These calculated values have been blurred a little, so none is exact

approximate r2SCAN gives Ca in interstitial configuration in charge state +2 in SrTiO3 (space group I4/mcm) (tetragonal) an activation energy for migration (in all three dimensions) of 0.89 eV. approximate r2SCAN predicts that Pd migration by the interstitial mechanism in InGaAs2 (space group P-4m2) (ordered zinc-blende, charge 0) has an activation energy for migration (within the (0 0 1) plane) of 0.45 eV. approximate r2SCAN predicts that interstitial Zn in the 0 charge state in Si (diamond-cubic) has a migration barrier (in all three dimensions) of 1.05 eV. approximate r2SCAN gives mobile interstitial H in TiC (space group Fm-3m) (rock-salt) a long-range migration barrier (in all three dimensions) of 0.56 eV. approximate r2SCAN gives the interstitial Ni atom, q = 0 in θ-Al2O3 a diffusion barrier (along [0 1 0]) of 0.16 eV. approximate r2SCAN predicts that mobile interstitial Au in charge state +3 in anatase TiO2 has a migration enthalpy (in all three dimensions) of 1.7 eV. approximate r2SCAN gives C_int in Rh (fcc) a diffusion barrier (in all three dimensions) of 1.64 eV. approximate r2SCAN predicts that Co(i)^0 in orthorhombic Si2N2O (unpaired electrons: 1) has an activation energy for migration (along [0 0 1]) of 1.07 eV. approximate r2SCAN gives interstitially diffusing In [+1] in HfO2 (polar orthorhombic) a kinetic barrier to long-range diffusion (along [0 0 1]) of 1.76 eV. approximate HSE06 predicts that mobile interstitial Al [+1] in GaAs (zinc-blende) has a migration enthalpy (in all three dimensions) of 2.25 eV. approximate r2SCAN predicts that the Mo interstitial with charge +2 in rutile GeO2 (unpaired electrons: 2) has an energy barrier for diffusion (excluding formation) (along [0 0 1]) of 2.12 eV. approximate HSE06 predicts that the 0 state of Co interstitial in HfSiO4 (space group I41/amd) (zircon-type, unpaired electrons: 1) has a hopping barrier for long-range diffusion (along [0 0 1]) of 0.17 eV.